Predictions of a model fitted to DFT for possibly hypothetical materials (not calculations)

Sm2Tl3Ga18Au6 (space group R-3c)
functional: ML-DFT (r2SCAN)
formation enthalpy: -0.3 eV per atom

RbNaTe5 (space group Cm), (001) surface
functional: ML-r2SCAN+D4
surface energy σ: 0.2 J/m2

a-AlTeOx (Al:Te = 51:49)
functional: ML-r2SCAN+rVV10
remark: a learned potential made the glass
dens.: 4.5 g cm⁻³

LuNi8Ag3Pd3O20 (space group No. 156)
functional: ML-r2SCAN+U
formation enthalpy: -1.0 eV per atom

Tl4V2O7 (space group P-3m1)
functional: ML-DFT (r2SCAN)
remark: without LO-TO splitting
maximum zone-center phonon frequency (no LO-TO splitting): 893 cm^-1

a-Ga–As–Sb–Te–Se (5 at.% Ga, 28 at.% As, 9 at.% Sb, 16 at.% Te and 42 at.% Se)
functional: ML-r2SCAN+D3
remark: a learned potential made the glass
predicted E_gap (excl. tail states): 1.4 eV

interface of CaZrO3 with AgSbO3 grown on PrScO3(001)
functional: an ML model of a dielectric-dependent hybrid with spin–orbit coupling
remark: this method failed a lab check
conduction band step from CaZrO3 to AgSbO3: -3.9 eV

ML ZrNCl contacted by Zn(0001)
functional: ML-r2SCAN+rVV10
unrelaxed separation energy per unit area: 0.3 J/m2

amorphous Si79Y18La3 oxynitride with 38% N
functional: ML-hybrid DFT (HSE06)
remark: a learned potential made the glass
predicted band gap including tail states: 4.5 eV

Na3Bi2NpTe6 (space group C2/m)
functional: ML-r2SCAN+rVV10
electron effective mass: 0.6 m₀

Ti4RhC2S (space group No. 187)
functional: ML-DFT (r2SCAN)
shear modulus μ: 96 GPa

KLa2Ti6Bi10 (space group No. 69)
functional: ML-r2SCAN+rVV10
shear modulus μ: 22 GPa

CaAu3Ge (space group I4mm)
functional: ML-DFT (r2SCAN)
plasma energy: 5.0 eV

YNi/H-terminated diamond(100) interface
functional: ML-r2SCAN with HSE06 band edges
remark: this method failed a lab check
φBn: 3.3 eV

Cs2MgTcSnGe3O12 (space group P63/m)
functional: ML-GW (G₀W₀@r2SCAN)
predicted Eg: 4.0 eV

AgSnTe (space group P213), Sn and Te on each other's sites, charge: 0
functional: ML-r2SCAN+rVV10
site-exchange energy for two neighboring atoms: 0.8 eV

C32H24N2O14Rh2 (space group No. 43)
functional: ML-r2SCAN+rVV10
predicted Eg: 2.1 eV

Pd2AuH2 (space group No. 139), (100) face
functional: ML-DFT (r2SCAN)
E_vac − EF: 5.0 eV

Pd5Ag (space group Cmmm), (100) surface
functional: ML-DFT (r2SCAN)
surface energy σ: 1.6 J/m2

a-Si–As–Te (11 at.% Si, 47 at.% As and 42 at.% Te)
functional: an ML model of a learned potential
dens.: 4.9 g cm⁻³

MgInF5 (space group No. 15)
functional: ML-DD-r2SCANH with spin-orbit coupling
predicted Eg: 10.5 eV

KSbTe5 (space group No. 14)
functional: ML-DFT (r2SCAN)
hole effective mass: 0.7 m₀

interface of β-AlGaO3 with β-Al1.5In0.25Ga0.25O3 grown on β-Al0.25Ga1.75O3(001)
functional: an ML model of a dielectric-dependent hybrid with spin–orbit coupling
remark: this method failed a lab check
conduction band step from β-AlGaO3 to β-Al1.5In0.25Ga0.25O3: 0.0 eV

MnTiHfO5 (space group No. 7)
functional: ML-r2SCAN+U, with HSE06's ε∞
εs: 27